Please note that all values here are machine-learned estimates of the indicated method's results, not actual calculations or measurements. Some random noise has been added.

The surrogate r²SCAN separation energy per unit area (after relaxation, impurity kept on the side that minimizes the energy) for an overlayer of Sb (0001) on TiSi (210) with chlorine at 2.7 atoms per nm² at the buried interface (remark: not checked against measurements) is about 0.03 J m-2.
For the interfacial segregation energy (energy at the preferred interface site, taking the semiconductor interior as zero) for substitutional aluminum at the interface of TiAl on Si (110) (remark: an idealized interface), the surrogate r²SCAN value is -1.2 eV.
The surrogate r²SCAN+rVV10 prediction for the film-substrate work of separation (including relaxation, with the impurity remaining on the surface where it is more stable) of the Ru (0001)/B-terminated NbB₂ (0001) interface with a sheet density of 8.6e14 chlorine atoms per cm² (remark: this method has passed no lab check, and failed one on pairs that react) is 0.6 J m-2.
For the sulfur interstitial at the plane of contact between Ta₅B₆ and Si (110) (remark: an idealized interface), surrogate r²SCAN gives the segregation energy (energy change on moving the dopant from inside the semiconductor to its most stable interface site) as about -1.97 eV.
Surrogate r²SCAN+rVV10 | TiN (001) on Y₂O₃ (110) with sulfur at an areal density of 7.6 nm^-2 trapped beneath the film (remark: this method failed a lab check: a work of adhesion's change between two substrates) | work of separation | 0.79 J m-2
In surrogate HSE, the binding energy of the complex (energy released on pairing) for neutral pair from neutral constituents associated with a Mo–Bi defect pair (Mo_i–Bi_Ge) in Ge is 0.2 eV.
Entry for the bismuth-bismuth pair (Bi_Ge–Bi_O) in rutile germanium dioxide: surrogate HSE E_bind (neutral pair from neutral constituents, isolated defects minus complex) = 3.15 eV.
Within surrogate r²SCAN+rVV10, the relaxed film-substrate work of separation for the Fe (110)/Sc₂O₃ (110) junction incorporating 0.42 ML of chlorine (remark: this method failed a lab check: a work of adhesion's change between two substrates) comes to 0.58 J m-2.
The predicted binding energy for neutral pair from neutral constituents (positive if bound) for a pair made of Si-site Li and Ge-site Ni (Li$_\text{Si}$–Ni$_\text{Ge}$) in zinc-blende Si$_{0.5}$Ge$_{0.5}$ (ordered alloy), using surrogate HSE, is 1.08 eV.
For MoC (101̄0) coated with Pd (111), with an amount of carbon equivalent to 1/4 ML at the boundary (remark: not checked against measurements), we find the surrogate r²SCAN separation energy per unit area (after relaxation, impurity kept on the side that minimizes the energy) to be 2.8 J m-2.
If you need the relaxed work of adhesion for the CuPd (110)/YF₃ (001) boundary decorated with 0.43 ML of magnesium (remark: not checked against measurements), surrogate r²SCAN gives 1.4 J m-2.
